Machine-learning estimates, not calculations

formula  space group  system  method  remark  result
bixbyite yttria  -  complex of Be replacing Y and Si replacing Y (Be_Y–Si_Y)  ML-HSE06  -  complex binding energy (Be_Y[1+] + Si_Y[2+] ⇌ (Be_Y-Si_Y)[3+], energy cost of separating the pair) 0.79 eV
wurtzite gallium(III) nitride  P63mc  complex of Cu replacing Ga and a N vacancy (Cu_Ga–V_N)  surrogate HSE06  -  complex binding energy (Cu_Ga[0] + V_N[2+] ⇌ (Cu_Ga-V_N)[2+], energy cost of separating the pair) 2.21 eV
cubic BN  F4̄3m  defect pair of zinc incorporated on the boron sublattice and copper at an interstitial site  estimated HSE06  -  complex binding energy (Zn_B[1-] + Cu_i[1+] ⇌ (Zn_B-Cu_i)[0], energy cost of separating the pair) 1.31 eV
monoclinic hafnia  -  complex of In replacing Hf and Ni in an interstitial position (In_Hf–Ni_i)  ML-estimated HSE06  shallow levels aren't counted  transition level ε(1+/2+) measured from the VBM 1.36 eV
zinc-blende boron arsenide  F-43m  Zr_i diffusion, q=0  ML-r²SCAN  -  migration barrier 2.67 eV
bixbyite indium(III) oxide  -  complex of Ta replacing In and Y replacing In (Ta_In–Y_In)  ML-estimated HSE06  -  complex binding energy (Fermi level at the host's own trapped hole's level, energy cost of separating the pair) 0.12 eV
bixbyite Sc2O3  -  Al on Sc's site next to Na on Sc's site  surrogate HSE06  -  complex binding energy (Al_Sc[0] + Na_Sc[2-] ⇌ (Al_Sc-Na_Sc)[2-], energy cost of separating the pair) 0.27 eV
Cu2O  Pn-3m  Mn migration by the interstitial mechanism, cuprite, charge +1  ML-estimated HSE06  -  migration barrier 0.54 eV
tetragonal zirconium dioxide  P42/nmc  Sb_i diffusion, q=+5  ML-predicted r²SCAN  -  migration barrier 2.91 eV
θ-aluminum oxide  C2/m  As_i diffusion, q=+5  surrogate r²SCAN  -  migration barrier 2.18 eV
2H-tungsten disulphide  -  complex of F replacing S and N replacing S (F_S–N_S)  ML-estimated HSE06  shallow levels aren't counted  transition level ε(1-/0) measured down from the CBM 0.25 eV
ordered Hf0.5Zr0.5O2  Pc  complex of Ge replacing Hf and an O-on-Hf antisite (Ge_Hf–O_Hf), long-range-ordered alloy  ML-HSE06  shallow levels aren't counted  transition level ε(4-/2-) measured from the VBM 4.22 eV
diamond-cubic germanium  -  complex of substitutional Sn and Na in an interstitial position (Sn_Ge–Na_i)  ML-predicted HSE06  -  complex binding energy (Sn_Ge[0] + Na_i[1+] ⇌ (Sn_Ge-Na_i)[1+], energy cost of separating the pair) 0.04 eV
β-silicon nitride  -  complex of Al replacing Si and Be replacing Si (Al_Si–Be_Si)  ML-estimated HSE06  shallow levels aren't counted  transition level ε(2-/1-) measured from the VBM 1.47 eV
rhombohedral LAO  -  complex of As replacing O and Ta replacing La (As_O–Ta_La)  ML-HSE06  -  complex binding energy (As_O[0] + Ta_La[2+] ⇌ (As_O-Ta_La)[2+], energy cost of separating the pair) 0.9 eV
zinc-blende Si0.5Ge0.5  -  complex of Mg replacing Ge and Sc replacing Ge (Mg_Ge–Sc_Ge), long-range-ordered alloy  ML-HSE06  -  complex binding energy (neutral defects, energy cost of separating the pair) 0.54 eV
diamond cubic silicon  Fd-3m  complex of substitutional Bi and substitutional Pd (Bi_Si–Pd_Si)  ML-HSE06  shallow levels aren't counted  transition level ε(0/1+) measured from the VBM 0.5 eV
HfSiO4  I41/amd  Ag on Si's site next to Lu on Si's site  surrogate HSE06  shallow levels aren't counted  transition level ε(1+/2+) measured down from the CBM 6.87 eV
3C-silicon carbide  F-43m  vacancy-mediated Hf diffusion on the C sublattice, q=-1  estimated HSE06  -  migration barrier 5.35 eV
InP  F-43m  W migration by the interstitial mechanism, zinc-blende, charge 0  surrogate r²SCAN  -  migration barrier 1.08 eV
zinc-blende gallium(III) phosphide  F-43m  complex of Ti replacing Ga and Cu in an interstitial position (Ti_Ga–Cu_i)  ML-HSE06  -  complex binding energy (Ti_Ga[1+] + Cu_i[1+] ⇌ (Ti_Ga-Cu_i)[2+], energy cost of separating the pair) -0.1 eV
diamond (carbon)  -  complex of substitutional O and K in an interstitial position (O_C–K_i)  estimated HSE06  -  complex binding energy (Fermi level in the middle of the gap, energy cost of separating the pair) 1.97 eV
wurtzite beryllia  -  complex of Ga replacing Be and Mg replacing Be (Ga_Be–Mg_Be)  ML-predicted HSE06  -  complex binding energy (Fermi level at the conduction band minimum, energy cost of separating the pair) -0.67 eV
fluorite-type calcium fluoride  Fm-3m  Hf_i diffusion, q=0  surrogate HSE06  -  migration barrier 1.37 eV